Machine-learning estimates, not calculations

With ML-predicted HSE06, we obtain for a single Ta atom replacing Hf as a nearest neighbour of a single C atom replacing Hf in Hf0.5Zr0.5O2 in hafnia's polar orthorhombic form, with Hf and Zr in alternate (001) planes a binding energy (positive if they attract) (C_Hf(+3) + Ta_Hf(+1) → C_Hf–Ta_Hf(+4)) of 0.14 eV.

With ML-HSE06, we obtain for a nearest-neighbor pair of substitutional O on the N sublattice and a Ga atom occupying a N site in wurtzite AlN a binding energy (positive if they attract) (Ga_N(+2) + O_N(+1) → Ga_N–O_N(+3)) of -0.64 eV.

With estimated HSE06, we obtain for substitutional barium on the silicon sublattice paired with a vacant germanium site in zinc-blende SiGe (F-43m) (an ordered alloy) a binding energy evaluated at the conduction band's bottom of 2.41 eV.

Calculations on the Si_O-F_i pair in monoclinic HfO2 with surrogate HSE06 yield a fixed-charge binding energy for Si_O(-2) + F_i(-1) → Si_O–F_i(-3) of 0.22 eV.

With ML-HSE06, we obtain for a Na_i interstitial beside Bi on the Si site in diamond cubic Si a binding energy (Fermi level at the conduction band's bottom) of 0.18 eV.

With ML-HSE06, we obtain for a complex of O at a N site and a K interstitial in wurtzite GaN a binding energy (positive if they attract) (O_N(+1) + K_i(+1) → O_N–K_i(+2)) of -0.48 eV.

Calculations on Ti substituting for Al adjacent to Be occupying one Al site in α-Al2O3 (R-3c) with ML-estimated HSE06 yield a binding energy for Be_Al(+1) + Ti_Al(+1) → Be_Al–Ti_Al(+2) of -0.06 eV.

Calculations on Li substituting for Sc next to the Cl_O substitutional defect in cubic Sc2O3 (Ia-3) with surrogate HSE06 yield a binding energy evaluated at the conduction band's bottom of 0.9 eV.

Calculations on As in place of one Zr atom paired with a Ca atom occupying a Zr site in monoclinic ZrO2 (P21/c) with surrogate HSE06 yield a Fermi-level-dependent binding energy at the host's own trapped hole's level of 0.78 eV.

Calculations on an extra Li atom between lattice sites paired with the C interstitial at nearest-neighbour distance in β-Ga2O3 with ML-estimated HSE06 yield a binding energy at E_F = the host's own trapped hole's level of -0.51 eV.

Calculations on one Cl atom in place of a host Se atom as a nearest neighbour of an extra O atom between lattice sites in zinc-blende ZnSe with estimated HSE06 yield a binding energy with pair and constituents neutral of 0.29 eV.

With estimated HSE06, we obtain for one Li atom in an interstitial position directly beside a single C atom replacing Si in α-quartz SiO2 an energy released by the reaction C_Si(0) + Li_i(-1) + e⁻ → C_Si–Li_i(-2) of 2.4 eV.

Calculations on the Li interstitial and O substituting for Ge on neighbouring sites in germanium with ML-predicted HSE06 yield a binding energy for O_Ge(0) + Li_i(+1) → O_Ge–Li_i(+1) of 0.83 eV.

With estimated HSE06, we obtain for a nearest-neighbor pair of molybdenum substituting for zinc and fluorine substituting for oxygen in zincite (ZnO) a binding energy of the neutral pair of -0.19 eV.

Calculations on phosphorus on the cadmium site paired with silicon on the cadmium site in cubic CdTe with ML-estimated HSE06 yield a binding energy of the complex formed via P_Cd(+1) + Si_Cd(+2) → P_Cd–Si_Cd(+3) of -0.2 eV.

Calculations on the Ga_O-P_In complex in bixbyite In2O3 with estimated HSE06 yield a fixed-charge binding energy for Ga_O(-1) + P_In(+2) → Ga_O–P_In(+1) of 2.44 eV.

Calculations on Be on the B sublattice and substitutional Ge on the B site side by side in cubic BAs (F-43m) with estimated HSE06 yield a E_B (neutral) of 2.27 eV.

Calculations on B on In's site next to F on O's site in InGaZnO4 (P2/m) (an ordered alloy) with estimated HSE06 yield a complex binding energy with E_F at the valence band's top of 0.26 eV.

With ML-estimated HSE06, we obtain for a nearest-neighbor pair of a vacant O site and a Zn atom occupying a Mg site in B1 MgO a binding energy associated with Zn_Mg(0) + v_O(+2) → Zn_Mg–v_O(+2) of 0.52 eV.

With ML-predicted HSE06, we obtain for the As_Ti-B_Ti complex in anatase TiO2 a binding energy (positive if they attract) (Fermi level at the conduction band's bottom) of 0.36 eV.

Calculations on a Mo_Zn substitution paired with Si substituting for Zn in ZnTe (F-43m) with surrogate HSE06 yield a binding energy with pair and constituents neutral of 0.34 eV.

With estimated HSE06, we obtain for the As vacancy beside Ti replacing a Ga atom in zinc-blende GaAs (F-43m) a binding energy (positive if they attract) (Ti_Ga(0) + v_As(-1) + e⁻ → Ti_Ga–v_As(-2)) of 0.8 eV.

Calculations on As at a site normally held by Si with Br at a site normally held by C as its nearest neighbour in 4H-SiC (P63mc) with ML-predicted HSE06 yield a binding energy (positive if they attract) (As_Si(+1) + Br_C(+3) → As_Si–Br_C(+4)) of -1.97 eV.

Calculations on a nearest-neighbor pair of Y in place of one Ge atom and Cl in place of one O atom in rutile GeO2 (P42/mnm) with ML-HSE06 yield a binding energy (positive if they attract) (Fermi level at the valence band's top) of 0.3 eV.